crystal  symmetry  system  functional  remark  result
a-As–Te–Se (53 at.% As, 24 at.% Te and 23 at.% Se)  -  -  an ML model of a learned potential  -  density (d) 4.79 g cm⁻³
BaAl4SnTe8  C2  Te vacancy, in the growth that favours it most  ML-r²SCAN with HSE06 band edges  further charges may be stable  midgap formation energy 1.99 eV
NdBeB2ON3  P31c  (10-10) surface  ML-DFT (r2SCAN)  4f levels left out  ionization potential (IP) 4.42 eV
triclinic CsInO8Pb2Si  P-1  -  ML-DFT (r2SCAN)  -  hole mass 8.3 m_0
crystalline NbZrN2/a-Al2O3  -  -  ML-DFT (r2SCAN)  a learned potential made the glass; this method failed a lab check  WF_eff 4.08 eV
monoclinic B2Fe5GaO12  P21/m  -  ML-r²SCAN+U  -  bulk elastic modulus 187 GPa
amorphous gallium lanthanum oxide (La/(Ga+La) = 0.46)  -  -  ML-r²SCAN+rVV10  a learned potential made the glass  Young's modulus (Y) 86 GPa
two-layer InSb2S4Cl slab  -  -  ML-r²SCAN+rVV10  this method failed a lab check  work of separation W_sep 0.412 J/m²
a-Ge-Mg-O-N (cation ratio Ge:Mg = 90:10, N/(N+O) = 0.09)  -  -  ML-hybrid DFT (HSE06)  a learned potential made the glass  predicted band gap (tail states included) 3.94 eV
rhombohedral As2Cu3Na3  R-3m  -  ML-r²SCAN+rVV10  -  electron effective mass 0.237 m_0
tetragonal BBaFe  P4/nmm  -  ML-DFT (r2SCAN)  without LO-TO splitting  highest phonon wavenumber at q = 0 (without LO–TO splitting) 596 1/cm
(001) orthorhombic C2Ta2Zr surface  Immm  -  ML-DFT (r2SCAN)  -  surface energy per unit area 2.83 J/m²
a-SiZnPAlOx (Si:Zn:P:Al = 50:18:16:16)  -  -  ML-r²SCAN+rVV10  a learned potential made the glass  mass per unit volume 2.70 g cm⁻³
orthorhombic MnNiSb2  Pmma  -  ML-DFT (r2SCAN)  -  predicted band gap 0.00 eV
Bi2OSe2  P4/nmm  O vacancy, in the growth that favours it most  ML-r²SCAN+rVV10 with HSE06 band edges  further charges may be stable  midgap formation energy 0.14 eV
Sr2HoNp4BiO16  P21/c  -  ML-HSE06, on the structure from r²SCAN  -  high-frequency relative permittivity 4.65